| crystal | space group | system | functional | remark | result |
|---|---|---|---|---|---|
| Tb₂Co(CrO₄)₂(TeO₃)₂ | No. 2 | at a temperature of 300 K | ML-r2SCAN+U | - | isotopically pure lattice thermal conductivity 4.0 W m-1 K-1 |
| Pd₃₀Mg₄As | No. 38 | - | ML-r2SCAN meta-GGA | - | formation energy per atom -0.26 eV atom⁻¹ |
| V(100) [Im3̄m] contact to Li₂O(111) [Fm3̄m] | - | - | ML-r2SCAN+rVV10 with HSE06 band edges | this method failed a lab check | n-SBH 2.20 eV |
| Hf₂Al₃V₅W₄C₅ | No. 123 | - | ML-r2SCAN meta-GGA | - | bulk modulus 226 GPa |
| amorphous 31.9La₂O₃-51.9ZrO₂-16.3Ga₂O₃ (mol%) | - | - | ML-r2SCAN+rVV10 | a learned potential made the glass | mass density ρm 5.76 g/cm³ |
| Al₅Ge₂Sb₂AuSe₅ (1 0 1) | No. 121 | - | ML-r2SCAN+rVV10 | - | ionization potential 5.15 eV |
| GaSe(0001) [P6₃/mmc] covered by KSmS₂(101̄4) [R3̄m] | - | - | ML-r2SCAN+rVV10 | this method failed a lab check | W_sep 0.28 J/m2 |
| Pd₂ZnAl | No. 44 | - | ML-r2SCAN meta-GGA | - | G 44.9 GPa |
| NiZn2Ga | Fm-3m | (211) surface | ML-RPBE | - | E_ads(N) from RPBE 0.86 eV |
| SrCuV2O7 | P21/c | - | ML-r2SCAN and HSE06 | - | optical dielectric constant 3.77 |
| Ca₂In/diamond(100) | - | - | ML-r2SCAN with HSE06 band edges | this method failed a lab check | n-SBH 4.44 eV |
| ordered Mg₀.₅Hg₀.₅SiP₂ | No. 82 | - | ML-r2SCAN meta-GGA | - | r2SCAN-BTE orientationally averaged lattice thermal conductivity at room temperature in the isotopically pure limit 6.8 W m-1 K-1 |